Machine-learning estimates, not calculations

At the ML-predicted HSE06 level, a nearest-neighbor pair of a Sr atom occupying a Sn site and substitutional Mg on the Sn sublattice in rutile SnO2 in P42/mnm (remark: shallow levels aren't counted) shows a transition level for 0/-1 relative to the VBM of 1.19 eV.
According to ML-HSE06, silicon substituting for boron paired with a C_i interstitial in bulk hexagonal BN (remark: shallow levels aren't counted) has a transition level for +1/0 relative to the VBM of 2.52 eV.
At the estimated HSE06 level, C at an O site paired with Mg on the Zn site in wurtzite ZnO (remark: shallow levels aren't counted) shows an energy of the +2/+1 transition below the conduction band bottom of 1.67 eV.
At the estimated HSE06 level, the As_O-As_O complex in cuprite Cu2O shows a binding energy of the neutral pair of 1.32 eV.
According to estimated HSE06, the Si_Ge substitutional defect directly beside Ca at a site normally held by Ge in quartz-type GeO2 has a binding energy with the Fermi level at mid-gap of 0.24 eV.
According to ML-predicted HSE06, Hf on Ca's site next to O on F's site in fluorite CaF2 has a defect-pair binding energy for Hf_Ca(+1) + O_F(-1) → Hf_Ca–O_F(0) of 1.11 eV.
At the surrogate HSE06 level, the C-on-O substitution paired with the As-on-Y substitution at nearest-neighbour distance in cubic Y2O3 in Ia-3 shows an equilibrium binding energy at mid-gap of 3.91 eV.
According to surrogate HSE06, a fluorine atom at an interstitial site next to a potassium interstitial in alpha-quartz SiO2 in P3221 (remark: shallow levels aren't counted) has a position of the 0/-2 level above the VBM of 7.41 eV.
According to ML-estimated HSE06, interstitial N next to interstitial N in β-Ga2O3 in C2/m has a binding energy (positive if they attract) (between neutral defects) of 1.74 eV.
At the ML-estimated r2SCAN level, the interstitial La atom in charge state +1 in Si3N4 in P63/m (β-phase) shows a kinetic barrier to long-range diffusion of 0.47 eV.
At the estimated r2SCAN level, the -3 state of the Nb_Ga–V_Ga complex in wurtzite GaN shows a diffusion barrier of 2.57 eV.
At the surrogate HSE06 level, a Co_i interstitial beside sulfur substituting for carbon in 4H-SiC (remark: shallow levels aren't counted) shows a E(+1/0) − E_VBM of 2.84 eV.
At the surrogate HSE level, a complex of a vanadium interstitial defect and Sn at the Ga position in indium gallium zinc oxide in P2/m (alloy in an ordered configuration) (remark: shallow levels aren't counted) shows a (4+/3+) transition level above the valence band of 1.35 eV.
At the ML-HSE06 level, the C_O-Sn_Al pair in rhombohedral LaAlO3 shows a binding energy evaluated at the conduction band's bottom of 0.7 eV.
According to ML-HSE06, Cl at an interstitial site immediately neighbouring the F_As substitutional defect in zinc-blende GaAs has a reaction energy gain for F_As(+2) + Cl_i(-1) → F_As–Cl_i(+1) of 2.29 eV.
According to surrogate r2SCAN, the Si_Ge–V_Ge complex in the 0 charge state in Ge in Fd-3m (diamond-cubic) has a migration enthalpy of 1.08 eV.